| crystal | symmetry | method | formation energy E_f calculated with spin–orbit coupling (SOC) [eV atom⁻¹] |
|---|---|---|---|
| SrNiIr2Ga4 | R-3 | ML-DFT-r2SCAN | -0.51 |